{"compound": "rhombohedral GaO₆Pb₂Ta", "space_group": "R3, rhombohedral", "method": "ML-r²SCAN", "r2SCAN electronic dielectric constant": 5.59}
{"compound": "hexagonal B₃FeO₆", "space_group": "P6₃/mmc, hexagonal", "method": "ML-HSE06", "ε_∞": 3.05}
{"compound": "monoclinic Na₂O₅Os", "space_group": "P2₁/c, monoclinic", "method": "ML-HSE06", "ε_∞": 3.24}
{"compound": "tetragonal BaCaCsH₃S", "space_group": "P4/nmm, tetragonal", "method": "ML-r²SCAN", "r2SCAN electronic dielectric constant": 3.55}
{"compound": "trigonal Ba₅O₁₅Sb₄", "space_group": "P3̄m1, trigonal", "method": "ML-r²SCAN", "ε_∞": 4.06}
{"compound": "monoclinic LaMo₂NaS₃Se₃", "space_group": "C2/m, monoclinic", "method": "ML-HSE06", "ε_∞": 8.1}
{"compound": "Bi2CuZrO6", "space_group": "R3", "method": "ML-HSE06", "ε_∞": 5.44}
{"compound": "orthorhombic AlLa₂NbO₇", "space_group": "Imma, orthorhombic", "method": "ML-r²SCAN", "ε_∞": 4.74}
{"compound": "GdZr6WO16", "space_group": "I422", "method": "ML-HSE06", "ε_∞": 4.74}
{"compound": "MgBeSc2O5", "space_group": "Pbam", "method": "ML-r²SCAN", "ε_∞": 3.86}
{"compound": "Mg3ZnO4", "space_group": "Pmn21", "method": "ML-r²SCAN", "r2SCAN electronic dielectric constant": 3.06}
{"compound": "orthorhombic BaCr₂O₅Pb", "space_group": "Pca2₁, orthorhombic", "method": "ML-r2SCAN+U and HSE06", "ε_∞": 4.74}
{"compound": "rhombohedral Br₆InTl", "space_group": "R3̄, rhombohedral", "method": "ML-r²SCAN", "r2SCAN electronic dielectric constant": 4.83}
{"compound": "MnCuCS4", "space_group": "P21", "method": "ML-r²SCAN", "r2SCAN electronic dielectric constant": 9.2}
{"compound": "trigonal Al₅Ga₅LiNaSe₁₆", "space_group": "P3̄m1, trigonal", "method": "ML-r²SCAN", "r2SCAN electronic dielectric constant": 5.51}
{"compound": "rhombohedral CaO₁₂Sr₃Ti₄", "space_group": "R3̄m, rhombohedral", "method": "ML-r2SCANh", "ε_∞": 5.26}
{"compound": "ZnGaPS", "space_group": "R3m", "method": "ML-r2SCAN and r2SCAN+rVV10", "ε_∞": 7.16}
{"compound": "orthorhombic CsO₃P", "space_group": "C222₁, orthorhombic", "method": "ML-HSE06", "ε_∞": 2.29}
{"compound": "tetragonal ordered Al₀.₅Ga₀.₅Sb", "space_group": "P4̄m2, tetragonal", "method": "ML-HSEsol", "ε_∞": 11.8}
{"compound": "triclinic Np₅Rb₁₀Sc₂Se₂₀Y₃", "space_group": "P1̄, triclinic", "method": "ML-r²SCAN", "r2SCAN electronic dielectric constant": 5.64}
{"compound": "triclinic Cr₈Mn₄S₃₂SnTe₃", "space_group": "P1̄, triclinic", "method": "ML-r2SCAN+U and HSE06", "ε_∞": 9.4}
{"compound": "monoclinic C₃O₁₆Si₃Sr₄", "space_group": "C2/m, monoclinic", "method": "ML-r2SCAN0", "ε_∞": 2.55}
{"compound": "BaSrTiSe2S2", "space_group": "P-1", "method": "ML-r2SCAN and HSE06", "ε_∞": 4.98}
{"compound": "triclinic CsCuF₆Fe", "space_group": "P1̄, triclinic", "method": "ML-HSE06", "ε_∞": 2.34}